Values estimated by a neural network for real and hypothetical materials (not calculations):

Ga(010) on ZnO(11−20) (wurtzite structure) by ML-r²SCAN+rVV10 (remark: this method failed a lab check) -> ideal work of separation (W_sep) 1.32 J/m²